orthorhombic TiCoB2 in Pnma
functional: ML-r2SCAN
interband ε2 (2 eV): 21.9

tetragonal MgNi5As4 in I4/mmm
functional: ML-r2SCAN+rVV10
mean sound speed: 2.20 km/s